Output of a DFT surrogate (not first-principles results):

1. intermetallic La2Ag3AuSn4 [P-4m2]: ML-DFT (r2SCAN) absorption of a small sphere in water (400 to 700 nm) 16.4 μm²/μm³
2. intermetallic Mo2RhIr [I4/mmm]: ML-DFT (r2SCAN) absorption of a small sphere in water (400 to 700 nm) 7.42 μm²/μm³
3. Rh10BSi4 [R-3m]: ML-DFT (r2SCAN) absorption of a small sphere in water (400 to 700 nm) 18.6 μm²/μm³
4. BaCaPt8B2 [P6/mmm]: ML-DFT (r2SCAN) absorption of a small sphere in water (400 to 700 nm) 15.9 μm²/μm³
5. barium cobalt nitride BaCoN [P6_3/mmc]: ML-DFT (r2SCAN) absorption of a small sphere in water (400 to 700 nm) 20.4 μm²/μm³
6. YAl4GaSi2Rh4 [P3m1]: ML-DFT (r2SCAN) absorption of a small sphere in water (400 to 700 nm) 17.4 μm²/μm³
7. Tb2Pt4InGa3 [P-4m2]: ML-DFT (r2SCAN) absorption of a small sphere in water (400 to 700 nm) 23.0 μm²/μm³
8. Ni6P6Rh10W5 [P4/mmm]: ML-DFT (r2SCAN) absorption of a small sphere in water (400 to 700 nm) 11.4 μm²/μm³
9. Na3Gd12Mo2S25 [I4/m]: ML-DFT (r2SCAN) absorption of a small sphere in water (400 to 700 nm) 7.24 μm²/μm³
10. copper iridium sulfide CuIr5S8 [F-43m]: ML-DFT (r2SCAN) absorption of a small sphere in water (400 to 700 nm) 10.8 μm²/μm³
11. MgSc3SeS2 [P4/mmm]: ML-DFT (r2SCAN) absorption of a small sphere in water (400 to 700 nm) 33.0 μm²/μm³
12. intermetallic SrNi4Bi12 [Im-3]: ML-r2SCAN+rVV10 absorption of a small sphere in water (400 to 700 nm) 13.2 μm²/μm³
13. intermetallic HfTiRhCu [P4mm]: ML-DFT (r2SCAN) absorption of a small sphere in water (400 to 700 nm) 16.7 μm²/μm³
14. CrRh5Al4 [Cmmm]: ML-DFT (r2SCAN) absorption of a small sphere in water (400 to 700 nm) 15.2 μm²/μm³
15. intermetallic Mg4SrInAl5 [P-6m2]: ML-DFT (r2SCAN) absorption of a small sphere in water (400 to 700 nm) 8.24 μm²/μm³
16. NiSeAl [P-62m]: ML-DFT (r2SCAN) absorption of a small sphere in water (400 to 700 nm) 13.8 μm²/μm³
17. intermetallic BaZnScAl [F-43m]: ML-DFT (r2SCAN) absorption of a small sphere in water (400 to 700 nm) 18.1 μm²/μm³
18. scandium titanium nitride Sc3Ti3N5 [P6_3/mmc]: ML-DFT (r2SCAN) absorption of a small sphere in water (400 to 700 nm) 28.1 μm²/μm³
19. Y8BTe3Se3 [R-3m]: ML-r2SCAN+rVV10 absorption of a small sphere in water (400 to 700 nm) 22.1 μm²/μm³
20. zirconium tin nitride Zr3Sn2N2 [P6/mmm]: ML-DFT (r2SCAN) absorption of a small sphere in water (400 to 700 nm) 15.2 μm²/μm³
21. intermetallic SrTiGa2Zr [Imm2]: ML-DFT (r2SCAN) absorption of a small sphere in water (400 to 700 nm) 16.3 μm²/μm³
22. intermetallic Y6Ni2Cu [P-62m]: ML-DFT (r2SCAN) absorption of a small sphere in water (400 to 700 nm) 18.8 μm²/μm³
23. intermetallic La4Os7Ba6 [Im-3m]: ML-DFT (r2SCAN) absorption of a small sphere in water (400 to 700 nm) 15.2 μm²/μm³
24. cesium plutonium vanadium telluride CsPu10V8Te6 [I-4]: ML-r2SCAN+rVV10 absorption of a small sphere in water (400 to 700 nm) 13.8 μm²/μm³